Estimates for ideal, clean interfaces

Task: estimate the ML-predicted r2SCAN+rVV10 result for tetragonal SnO₂(110) with a hexagonal Nb₂AlC(101̄0) overlayer (remark: this method failed a lab check: work of separation).
Answer: work of separation 2.1 J m⁻²

Q: What does ML-predicted r2SCAN+rVV10 give for rhombohedral Ti₂O₃(0001) with a cubic PdCu₃(100) overlayer?
A: The work of separation is 2.3 J m⁻².

Q: What does ML-predicted r2SCAN+rVV10 give for rhombohedral Bi₃Se₄(0001) with an antifluorite Ir₂P(110) overlayer?
A: The work of separation is 1.5 J m⁻².

Task: estimate the ML-predicted r2SCAN+rVV10 result for the caesium chloride-type RuSi(110)–La(001) interface (remark: this method has passed no lab check, and failed one on pairs that react).
Answer: work of separation 2.5 J m⁻²

Q: What does ML-predicted r2SCAN+rVV10 give for the rock salt-type ZrC(001)–Cu₃Au(111) interface (remark: this method has passed no lab check, and failed one on pairs that react)?
A: The work of separation is 2.2 J m⁻².

Q: What does ML-predicted r2SCAN+rVV10 give for F-43m GaAs(100) on P-4m2 AlInP2(001) [zincblende (100)]?
A: The work of separation is 2.2 J m⁻².

Q: What does ML-predicted r2SCAN+rVV10 give for cubic FeRh(100) with a WC-type MoP(101̄0) overlayer?
A: The work of separation is 4 J m⁻².

Task: estimate the ML-predicted r2SCAN+rVV10 result for trigonal IrGe₄(101̄1) with a bcc Mo(100) overlayer.
Answer: work of separation 3.9 J m⁻²

Q: What does ML-predicted r2SCAN+rVV10 give for Pb(111) on SrO-ended SrTiO3(001) (cubic perovskite structure) (remark: this method failed a lab check: a work of adhesion's change between two substrates)?
A: The work of separation is 0.5 J m⁻².

Q: What does ML-predicted r2SCAN+rVV10 give for half-Heusler LiZnP(110) with a bcc Na(100) overlayer (remark: this method failed a lab check: work of separation)?
A: The work of separation is 0.6 J m⁻².

Task: estimate the ML-predicted r2SCAN+rVV10 result for trigonal SiO₂(101̄0) with a tetragonal Nb₃Si(110) overlayer (remark: this method failed a lab check: work of separation).
Answer: work of separation 3.6 J m⁻²

Q: What does ML-predicted r2SCAN+rVV10 give for orthorhombic PtF₄(100) with a TiSi2-type RuAl₂(001) overlayer?
A: The work of separation is 4.2 J m⁻².

Task: estimate the ML-predicted r2SCAN+rVV10 result for SiO₂(001) [P4₁2₁2] with an orthorhombic Zr₂Se(110) overlayer (remark: this method failed a lab check: work of separation).
Answer: work of separation 2.7 J m⁻²

Task: estimate the ML-predicted r2SCAN+rVV10 result for trigonal La₂O₃(0001) with a fcc Au(100) overlayer (remark: this method failed a lab check: work of separation).
Answer: work of separation 0.8 J m⁻²

Q: What does ML-predicted r2SCAN+rVV10 give for trigonal GeO₂(101̄1) with a fcc Cu(110) overlayer (remark: this method failed a lab check: work of separation)?
A: The work of separation is 1.9 J m⁻².

Task: estimate the ML-predicted r2SCAN+rVV10 result for C15 YPt₂(110) with an anti-ThCr2Si2-type Gd₂BiO₂(001) overlayer.
Answer: work of separation 2.9 J m⁻²